## CH3O3 (space group P21/c)
ML-DFT (r2SCAN) results
clamped-ion permittivity ε∞ computed with the r2SCAN functional: 2.39